Crystal  Symmetry  Theory  Result
Ag2TeAs2WO12  P-1, No. 2  ML-r2SCAN  effective mass of electrons 0.89 m_0
YCoB4  Pbam, No. 55  ML-r2SCAN  formation energy per atom -0.59 eV atom⁻¹
Lu3Co2Cd  Cc, No. 9  ML-r2SCAN  ħω_p 2.23 eV
BeB2SiN4  I-4, No. 82  ML-r2SCAN  low-frequency dielectric constant 8.4
Zn6In4Ni5Se5  P-4m2  ML-r2SCAN, quasi-harmonic to first order  direction-averaged linear expansion coefficient α_L(300 K) computed with the r2SCAN functional 14.6 ppm/°C
V2AlSn3  Amm2, No. 38  ML-r2SCAN  predicted energy gap 0.00 eV
Ni3Hg2S2  R-3m, No. 166  ML-r2SCAN+rVV10  predicted energy gap 0.00 eV
NaHoNiWO6  P21, No. 4  ML-r2SCAN+U  effective mass of a hole (m*_h) 6.1 m_0